# Predictions of a model fitted to DFT for materials that may not exist (not first-principles results)

When a-Ta₂O₅–TiO₂–Nb₂O₅ (75.5 mol% Ta₂O₅, 18.2 mol% TiO₂, 6.4 mol% Nb₂O₅) is calculated with ML-r2SCAN+rVV10 (remark: a learned potential made the glass), the gravimetric density is 6.98 g/cm3.

We ran ML-DFT-HSE06 on TlFe₂AlS₄ (C2/c) and found that its predicted bandgap is 2.27 eV.

When NaLiLu2O4 (R3m) is calculated with ML-DFT-HSE06 (remark: without LO-TO splitting), the highest Γ-point phonon frequency is 638 cm-1.

When Sr₃SnOSe₄ (Pa3̄) is calculated with ML-DFT-HSE06, the electronic part of the relative permittivity (εel) is 5.16.